Learned estimates of DFT results.

Crystal, Space group, Functional, Remark, Result
MnPt₆Al, P4/mmm, ML-DFT-r2SCAN, -, plasma frequency along the direction where it is highest 5.51 eV
Sc₂Ni₃Zn, R-3m, ML-DFT-r2SCAN, -, Young modulus 164 GPa
La₂MgPtO₆, P2₁/c, ML-DFT-r2SCAN, -, total intensity of the IR-active modes 7471 km/mol
Sr₉Cu₇Ni₁₄B₆, P-6m2, ML-DFT-r2SCAN, -, dielectric loss factor ε″ at 633 nm wavelength 15.1
HfPaAl₄NiPd, P-1, ML-DFT-r2SCAN, -, DOS at E_F 0.490 per eV per atom
rhombohedral Ga₂O₃(0001) covered by tetragonal Ta₂B(101), -, ML-r2SCAN+rVV10 with HSE06 band edges, this method failed a lab check, φ_Bp 4.08 eV
ZrTiAlRh₅, Immm, ML-DFT-r2SCAN, -, CIELAB lightness 79.7
Ca17La6Cd4As6O45, R-3m, ML-DFT-r2SCAN, -, integrated intensity of the strongest infrared absorption band 5514 km/mol
BaCaNbPt₆, P4/mmm, ML-DFT-r2SCAN, -, ε_2^inter(2 eV) 26.2
hexagonal MoS₂(0001) on orthorhombic Bi₂TeO₆(110), -, ML-r2SCAN+rVV10, -, dipole-induced potential shift at the interface -0.27 eV
TlCuF₃, I4/mcm, ML-r2SCAN shifted to the HSE06 gap, -, refractive index perpendicular to the c axis at 589 nm 1.91
Cd(0001)/OsO₂(110), -, ML-r2SCAN+rVV10, -, interfacial separation 1.70 Å